According to ML-hybrid DFT (HSE06), indium(III) fluoride (InF<sub>3</sub>) (R-3c, rhombohedral) has a refractive index of 1.466.
According to ML-hybrid DFT (HSE06), CuHfTeO6 (C2/c) has a refractive index of 1.98.
At the ML-DFT (r2SCAN) level, Cd2Sn2As3P (I-4) shows a refractive index of 3.76.
According to ML-hybrid DFT (HSE06), Ba<sub>3</sub>BeSe<sub>3</sub>SO<sub>16</sub> (Imm2, orthorhombic) has a refractive index of 1.646.
According to ML-r2SCAN and r2SCAN+rVV10, BaRa<sub>3</sub>Sb<sub>2</sub>O (I4mm, tetragonal) has a refractive index of 2.82.
At the ML-DFT (r2SCAN) level, TaMnV<sub>5</sub>Ni<sub>6</sub>O<sub>22</sub> (P-31c, trigonal) shows a refractive index of 2.31.
At the ML-r2SCAN+U and HSE06 level, LaGaO2(O2) (P-1) shows a refractive index of 1.90.
According to ML-DFT (r2SCAN), Ca<sub>2</sub>Zn<sub>6</sub>Sn<sub>2</sub>As<sub>3</sub>P<sub>5</sub> (C2, monoclinic) has a refractive index of 3.38.
At the ML-r2SCAN, of the electrons alone, at long wavelengths level, AlGaZnGeO<sub>6</sub> (Cm, monoclinic) shows a refractive index of 1.88.
At the ML-r2SCAN+U and HSE06 level, Ba<sub>3</sub>Mn<sub>2</sub>TiO<sub>9</sub> (barium manganese titanium oxide) (P4<sub>2</sub>/m, tetragonal) shows a refractive index of 2.43.
At the ML-hybrid DFT (HSE06) level, Na<sub>2</sub>Tl<sub>2</sub>SiTe<sub>2</sub>S<sub>2</sub> (P-1, triclinic) shows a refractive index of 2.55.
According to ML-hybrid DFT (HSE06), CuCoF<sub>3</sub> (copper cobalt fluoride) (Pmn2<sub>1</sub>, orthorhombic) has a refractive index of 1.651.
According to ML-hybrid DFT (HSE06), InSnF<sub>4</sub> (indium tin fluoride) (C2/c, monoclinic) has a refractive index of 1.89.
According to ML-r2SCAN+rVV10 and HSE06, NbO<sub>3</sub> (niobium oxide) (C2/m, monoclinic) has a refractive index of 2.02.
According to ML-DFT (r2SCAN), SrThO<sub>4</sub> (strontium thorium oxide) (P-3, trigonal) has a refractive index of 1.94.
According to ML-r2SCANh, of the electrons alone, at long wavelengths, Ca2Ag2SiO5 (C2) has a refractive index of 1.90.
At the ML-hybrid DFT (HSE06) level, Ca2Ce3O8 (C2/m) shows a refractive index of 2.00.
At the ML-hybrid DFT (HSE06) level, yttrium niobate (YNbO<sub>4</sub>) (Cmc2<sub>1</sub>, orthorhombic) shows a refractive index of 2.07.
At the ML-r2SCAN, of the electrons alone, at long wavelengths level, Na<sub>8</sub>Ge<sub>8</sub>S<sub>5</sub>O<sub>15</sub> (I2<sub>1</sub>2<sub>1</sub>2<sub>1</sub>, orthorhombic) shows a refractive index of 1.69.
At the ML-hybrid DFT (HSE06) level, PbCu<sub>4</sub>Ti<sub>5</sub>O<sub>15</sub> (lead copper titanium oxide) (P4/mmm, tetragonal) shows a refractive index of 2.48.
At the ML-r2SCAN and r2SCAN+rVV10 level, Ba<sub>2</sub>Ca<sub>2</sub>BiAsO (I4mm, tetragonal) shows a refractive index of 2.87.
According to ML-HSE06, on the structure from r2SCAN+U, of the electrons alone, at long wavelengths, PdTiGeO<sub>5</sub> (Fdd2, orthorhombic) has a refractive index of 2.22.
At the ML-HSE06, on the structure from r2SCAN+U, of the electrons alone, at long wavelengths level, MgMnSi2S6 (R3) shows a refractive index of 2.29.
According to ML-hybrid DFT (HSE06), RbLiSe (rubidium lithium selenide) (P4/nmm, tetragonal) has a refractive index of 1.94.